README: all listed values are machine-learned estimates of what the stated method would give and should not be cited as calculations or measurements. Some random noise has been added.

With exchange and correlation described by estimated HSE06, the binding energy (energy released when two neutral defects form a neutral pair) for one F atom in place of a host Ge atom in the first coordination shell of interstitial Fe in SiGe is 2.7 eV.
The estimated HSE06 result for the binding energy (energy released when two neutral defects form a neutral pair) of a pair of adjacent defects in rock-salt MgO comprising Sn substituting for Mg and the Sc_i defect is about 3.29 eV.
Modelling K(110) bonded to rhombohedral perovskite-type LaAlO3(11-20) with 1.1e15 P atoms per square centimetre in between (remark: not checked against measurements) with estimated r2SCAN, one finds that the interfacial work of separation (both surfaces relaxed, impurity retained by the one that binds it more strongly) is about 0.0 J/m2.
Applied to a vacant Mo site in the first coordination shell of a single Ni atom replacing Te in monolayer MoTe2, estimated HSE06 gives the binding energy (cost of moving the two defects far apart, all species neutral) as about 2.1 eV.
This section concerns B at an interstitial site adjacent to interstitial Li in zinc-blende CdTe (remark: all defects neutral), whose binding energy in estimated HSE06 is 1.01 eV.
Estimated HSE06 predicts the neutral-pair binding energy (positive when the pair is more stable than its separate neutral parts) for a complex of Ga at a site normally held by Si and Sb occupying one Ge site at nearest-neighbour separation in SiGe (F-43m) to be 1.5 eV.
Estimated HSE06 interstitial trapping energy for an interstitial B atom bound to the vacancy-centred In4V cluster in Ge (Fd-3m) (remark: all defects neutral): 2.71 eV.
We consider cubic BN containing the N vacancy and the Bi_B substitutional defect as nearest neighbours, for which the estimated HSE06 pair binding strength (energy by which the neutral pair lies below its separate neutral constituents) is 7.84 eV.
If you need the bulk-to-interface segregation energy for one H atom in an interstitial position where amorphous In0.9P0.1O1.6 meets Si(001) (remark: an idealized interface; a learned potential made the glass), estimated r2SCAN gives about -1.90 eV.
Note that the estimated HSE06 vacancy-dopant cluster binding energy (amount by which the neutral cluster lies below all its isolated neutral parts) for a complex of one vacancy and one Sn and two N on adjoining lattice sites in germanium is 4.09 eV.
Turning to one P atom in place of a host Ge atom with a single S atom replacing Ge as its nearest neighbour in SiGe, ordered as zinc blende (the real alloy is random), the estimated HSE06 complex binding energy (sum of the two neutral formation energies minus that of the neutral pair) amounts to 0.9 eV.
Note on the nearest-neighbour pair of Ni on the Al sublattice and a single Pt interstitial in LaAlO3 (R-3c): binding energy (drop in energy from two distant neutral defects to one neutral pair) with estimated HSE06 is 1.4 eV.
